A fitted model's guesses for real and hypothetical materials (not first-principles results):

Within ML-DFT (r2SCAN), tetragonal La₃Ti₂O₄B₃ (space group No. 119) is found to have a characteristic Debye temperature Θ of 499 K. Within ML-DFT (r2SCAN), rhombohedral Ca₂Rh₃P (space group No. 166) is found to have a characteristic Debye temperature Θ of 362 K. Within ML-DFT (r2SCAN), orthorhombic RaSr₂B₄CO₁₁ (space group No. 26) is found to have a characteristic Debye temperature Θ of 388 K. Within ML-DFT (r2SCAN), monoclinic Co₄GeAs₃ (space group No. 6) is found to have a characteristic Debye temperature Θ of 475 K. trigonal actinium oxide (space group No. 164) was studied in ML-DFT (r2SCAN), where its characteristic Debye temperature Θ equals 270 K. Within ML-r2SCAN+U, orthorhombic MnVTaO₆ (space group No. 60) is found to have a characteristic Debye temperature Θ of 493 K. Within ML-DFT (r2SCAN), tetragonal PrTl₂P₂ (space group No. 139) is found to have a characteristic Debye temperature Θ of 160 K. tetragonal CaIrAl₆ (space group No. 123) was studied in ML-DFT (r2SCAN), where its characteristic Debye temperature Θ equals 410 K. Within ML-DFT (r2SCAN), Ti2ZnSb3 (space group P-4m2) is found to have a characteristic Debye temperature Θ of 344 K. Within ML-r2SCAN+rVV10, cubic Mg₃LaSb₃ (space group No. 198) is found to have a characteristic Debye temperature Θ of 254 K. SrRuNbO6 (space group P3) was studied in ML-DFT (r2SCAN), where its characteristic Debye temperature Θ equals 407 K. Within ML-r2SCAN+U, orthorhombic perovskite yttrium cobaltite is found to have a characteristic Debye temperature Θ of 642 K. Within ML-DFT (r2SCAN), Ba2La3Mg2 (space group C2/m) is found to have a characteristic Debye temperature Θ of 149 K. monoclinic Ba₄CaMg₉Nb₅Al₄ (space group No. 12) was studied in ML-DFT (r2SCAN), where its characteristic Debye temperature Θ equals 268 K. tetragonal MgPt₂Ga (space group No. 99) was studied in ML-DFT (r2SCAN), where its characteristic Debye temperature Θ equals 278 K. Within ML-r2SCAN+rVV10, monoclinic Ga₂SiTe₅ (space group No. 9) is found to have a characteristic Debye temperature Θ of 183 K. Within ML-DFT (r2SCAN), orthorhombic La₃Ni₃In₈ (space group No. 71) is found to have a characteristic Debye temperature Θ of 257 K. hexagonal Pd₆GeBi₂ (space group No. 189) was studied in ML-DFT (r2SCAN), where its characteristic Debye temperature Θ equals 182 K. orthorhombic CrScON (space group No. 26) was studied in ML-DFT (r2SCAN), where its characteristic Debye temperature Θ equals 647 K. Within ML-DFT (r2SCAN), hexagonal AlDy₄C₃ (space group No. 194) is found to have a characteristic Debye temperature Θ of 331 K. tetragonal Nb₇Co₄P₇Pd (space group No. 115) was studied in ML-DFT (r2SCAN), where its characteristic Debye temperature Θ equals 502 K. monoclinic ScPSe₂O₈ (space group No. 14) was studied in ML-r2SCAN+rVV10, where its characteristic Debye temperature Θ equals 349 K. ScCrIr4In2 (space group P4/mmm) was studied in ML-DFT (r2SCAN), where its characteristic Debye temperature Θ equals 329 K. Within ML-r2SCAN+rVV10, Mn2TaSe6 (space group C2/m) is found to have a characteristic Debye temperature Θ of 198 K. Within ML-DFT (r2SCAN), monoclinic MgTi₄Bi₂Pt₂O₁₇ (space group No. 14) is found to have a characteristic Debye temperature Θ of 493 K. rhombohedral Na₂TcI₆ (space group No. 148) was studied in ML-r2SCAN+rVV10, where its characteristic Debye temperature Θ equals 118 K. Within ML-DFT (r2SCAN), monoclinic Sr₂Ir₂In₃Sn (space group No. 8) is found to have a characteristic Debye temperature Θ of 219 K. orthorhombic AgCrGeSe₃ (space group No. 63) was studied in ML-DFT (r2SCAN), where its characteristic Debye temperature Θ equals 232 K. tetragonal CaTiNbRh₂ (space group No. 119) was studied in ML-DFT (r2SCAN), where its characteristic Debye temperature Θ equals 299 K. Y2Al3Ga13Pt4 (space group P63/mmc) was studied in ML-DFT (r2SCAN), where its characteristic Debye temperature Θ equals 293 K. Ag6Sn2B (space group Fm-3m) was studied in ML-DFT (r2SCAN), where its characteristic Debye temperature Θ equals 179 K. Within ML-r2SCAN+rVV10, rhombohedral Bi₂Ge₃Te₂S₄ (space group No. 166) is found to have a characteristic Debye temperature Θ of 233 K.